# ML estimates

- glassy La0.35Ta0.36Si0.29O2.005: ML-r²SCAN (remark: a learned potential made the glass) energy of formation -3.25 eV per atom
- glassy Si0.38La0.36Y0.26O1.69: ML-r²SCAN (remark: a learned potential made the glass) energy of formation -3.47 eV per atom
- glassy Ge0.14Te0.61Se0.19S0.06: ML-r2SCAN+D3 (remark: a learned potential made the glass) energy of formation 0.02 eV per atom
- amorphous Si59Fe35Al6 oxynitride with 29% N: ML-r²SCAN (remark: a learned potential made the glass) energy of formation -2.14 eV per atom